Estimated by a model fitted to DFT

| compound | functional | remark | result |
|---|---|---|---|
| film of CrB-type TaB(010) on hexagonal Be(0001) | ML-estimated r²SCAN+rVV10 | - | separation work 4.3 J m⁻² |
| film of cubic GaN(111)B on antifluorite Li2O(111) | ML-estimated r²SCAN+rVV10 | - | separation work 1.9 J m⁻² |
| film of tetragonal FePt(101) on orthorhombic Sr2Ge(100) | ML-estimated r²SCAN+rVV10 | this method failed a lab check: work of separation | separation work 1.31 J m⁻² |
| film of ε-ZnO2H2(001) on trigonal SiO2(10-11) | ML-estimated r²SCAN+rVV10 | - | separation work 1.96 J m⁻² |
| CuZn(110) on Al2SiO5(101) (andalusite structure) | ML-estimated r²SCAN+rVV10 | this method failed a lab check: a work of adhesion's change between two substrates | ideal work of separation (W_sep) 0.75 J m⁻² |
| Pm-3m BaSnO3(100) on F-43m TiCoSb(100) | ML-estimated r²SCAN+rVV10 | - | separation work 2.23 J m⁻² |
| film of monoclinic TaAs2(20-1) on cubic CoGa(110) | ML-estimated r²SCAN+rVV10 | - | separation work 2.11 J m⁻² |
| Re(0001) on NaF(110) (rock salt structure) | ML-estimated r²SCAN+rVV10 | this method failed a lab check: a work of adhesion's change between two substrates | ideal work of separation (W_sep) 0.54 J m⁻² |